Estimates for ideal, clean interfaces

Pb(111)/Ta<sub>3</sub>N<sub>5</sub>(110) by ML-r2SCAN+rVV10 (remark: this method failed its lab check) → work of separation (WoS) 0.82 J/m2
Fm-3m Pt(110) on P63mc MoN(10-10) by ML-r2SCAN+rVV10 → work of interfacial separation 3.81 J/m2